amorphous Ta48Si40Zn6Al6 oxide by ML-r²SCAN+rVV10 (remark: a learned potential made the glass) -> energy of formation from the elements -2.95 eV/atom
a-Y0.31Al0.29Hf0.29Ta0.11O1.755 by ML-r²SCAN with HSE06's shift (remark: a learned potential made the glass; this method failed a lab check) -> predicted Tauc-plot optical bandgap 5.25 eV
monoclinic C12H8Ge4Gd2O14 (space group C2/c) by ML-HSE -> predicted electronic band gap 4.71 eV
KGd3O4Br2 (space group P4/mmm), (110) surface by an ML model of the study of adsorption in HSE06+D4 (starting from r²SCAN's structures) -> ΔE_H* (HSE06+D4) 0.51 eV
TeSO4 (space group Ima2), (211) surface, from the bulk band edges by ML-HSE -> ionization potential (IP) 7.86 eV
P-1 Nb2Se9 (001) on top of P6_3mc ZnS (10-10) [4H polytype] by ML-r²SCAN+rVV10 with HSE06 band edges -> VBM of Nb2Se9 relative to ZnS 0.56 eV
α-In2Se3 monolayer (tetrahedral In down) contacted by TiC (100) by ML-r²SCAN+rVV10 -> energy per unit area to separate the interface into unrelaxed slabs 0.34 J m⁻²
crystalline HfTaN2 on amorphous HfO2 with 7 O/nm² between them by ML-r²SCAN (remark: a learned potential made the glass) -> work per unit area to separate the interface without relaxation 5.05 J m⁻²
P6_3/mmc V2GaC (0001)/R-3 MgTiO3 (0001) contact by ML-r²SCAN+rVV10 with HSE06 band edges (remark: this method failed a lab check) -> n-type Schottky barrier height 0.46 eV
Pd3Sn on top of F-terminated diamond (110) by ML-r²SCAN with HSE06 band edges (remark: this method failed a lab check) -> n-type Schottky barrier height 0.84 eV
orthorhombic ordered MgGe0.5Si0.5N2 (space group Pmn2_1), interstitial H atom by an ML model of the study of a defect (r²SCAN, against HSE06's band edges) (remark: further charges may be stable) -> energy of formation of the defect with the Fermi energy at the gap centre, in the growth limit that favours it 1.33 eV
triclinic Mn3Pd2F20 (manganese palladium fluoride) (space group P-1) by ML-r²SCAN+U -> CBM effective mass 7.1 m0
Al0.375Ga0.625As/Al0.4375Ga0.5625As on Si(001) by ML-HSE06+SOC (remark: this method failed a lab check) -> CBM of Al0.4375Ga0.5625As relative to Al0.375Ga0.625As 0.02 eV
triclinic lanthanum phosphinate (space group P-1) by ML-HSE06 with spin-orbit coupling where it matters, averaged at 300 K, over all directions -> direction-averaged hole mass from HSE06 3.9 m0
P2_12_12_1 Ag2SiO3 (001) on top of P2_1/c Pb2O3 (100) by ML-r²SCAN+rVV10 with HSE06 band edges -> VBM of Ag2SiO3 relative to Pb2O3 0.22 eV
SiO2/HfO2 (amorphous, oxide dipole layer with Ga/Lu = 50/50) by ML-r²SCAN (remark: a learned potential made the glass; this method failed a lab check; the HfO2 is largely crystalline) -> shift in threshold voltage -0.078 V